{"compound": "KGaH2Sb2O8", "space_group": "C2/c", "method": "ML-r²SCAN", "⟨ωph⟩ [cm^-1]": 564}
{"compound": "YLu3In3BS12", "space_group": "Cmc21", "method": "ML-r²SCAN", "⟨ωph⟩ [cm^-1]": 216}
{"compound": "CaMgCu5Au5", "space_group": "P4/mmm", "method": "ML-r²SCAN", "⟨ωph⟩ [cm^-1]": 127}
{"compound": "LiFeAsPO7", "space_group": "C2", "method": "ML-r²SCAN", "⟨ωph⟩ [cm^-1]": 462}
{"compound": "HfRuInAl", "space_group": "F-43m", "method": "ML-r²SCAN", "⟨ωph⟩ [cm^-1]": 170}
{"compound": "Mn3Al", "space_group": "P42/n", "method": "ML-r²SCAN", "⟨ωph⟩ [cm^-1]": 204}
{"compound": "SrS3", "space_group": "P-421m", "method": "ML-r2SCAN+rVV10", "⟨ωph⟩ [cm^-1]": 198}
{"compound": "C6H6BrNO2", "space_group": "P21/m", "method": "ML-r2SCAN+rVV10", "⟨ωph⟩ [cm^-1]": 1086}